Estimates, from a fitted model

For each compound: ML-estimated band gap E_g [electron volts]; ML-estimated shear modulus [GPa]; ML-estimated volume modulus [GPa]; ML-estimated melting point [K]; ML-estimated energy of formation [eV/atom]
Ge3Ir2 (space group Pbcn, #60): 0.63 73 167 1461 -0.35
Ca2SiSe4: 2.8 18.6 40.0 1404 -1.56
ScAsS2O8: 5.3 20.3 30.0 825 -1.95
AgBi0.4Sb0.6P2S6 (space group P-1, #2): 1.7 15.9 29.1 857 -0.30
Zn3Cr4Se6O24 (space group P-1): 3.0 35.5 58 1156 -1.41
La3WCl3S6: 2.3 25.0 55 1391 -1.99
K2SrSiSe4: 3.3 12.6 23.7 1215 -1.45
Gd3SBr3O6: 4.9 26.5 63 1485 -2.82
NiCs3: 1.9 1.68 4.59 437 0.09
LiCu2Se4V: 1.3 12.3 23.6 1058 -0.68
Cu2ZnSn0.07Ge0.93S4: 2.1 34.2 83 1299 -0.58
TlSmTe2 (space group I4/mcm, #140): 0.9 19.0 30.5 1437 -1.16
VH6NO4: 3.7 13.4 24.3 537 -1.15
Ga6Zr5Ba3Se22: 1.6 20.2 35.9 1323 -1.36
Cs2AgBi0.83As0.17Br6: 2.1 9.1 23.8 810 -1.24
SnNbAs3O11: 3.6 32.4 40.1 1194 -1.77
NaGeAsSe4: 1.9 10.0 19.4 716 -0.49
Cd0.23Mg0.77Se: 3.3 15.8 52 1559 -1.30
Sc1.56Ge0.44CuS3.5: 1.6 35.9 77 1463 -1.45
NbTb3O7: 3.7 78 137 2319 -3.63
AlCuLa3O7: 2.4 56 125 2105 -3.24
Sr0.96La0.04TiO3: 3.2 106 169 2258 -3.48
K4B9S9: 2.9 14.5 22.8 987 -0.73
Zr2Mg2Ca6Br3N7: 2.7 50.0 77 1698 -1.65
Tl2TmP2S7: 2.5 14.1 26.0 1006 -0.82
GaN0.9Au0.1 (space group P63mc): 2.5 87 172 1844 -0.55
NaNdTi2O6: 3.3 88 158 1910 -3.30
CuC32S8Cl16 (space group C2/m, #12): 2.0 4.82 10.7 557 0.05
Cd2BaMoS6: 2.2 17.5 34.3 1180 -1.02
In0.19Al0.81P: 2.4 44.1 83 1957 -0.70
Ti3Dy2Li2O10: 3.5 75 148 1816 -3.34
Co2.03Al0.97O4: 2.5 85 224 2183 -2.08